La₂Pt₄Zn₅ (Fmmm, orthorhombic) by ML-r²SCAN => cohesive energy Ec including the spin-orbit interaction 4.0 eV/atom
Ta₂SnCo (P4/mmm, tetragonal) by ML-r²SCAN => magnetic polarization J 0.01 T
Ba₂Ag₄SiSb₃ (P4̄m2, tetragonal) by ML-r²SCAN+rVV10 => interband ε2 at 1.25 eV 11
Sn₄CuC₂ (P3̄1m, trigonal) by ML-r²SCAN => mean atomic volume 22 A^3/atom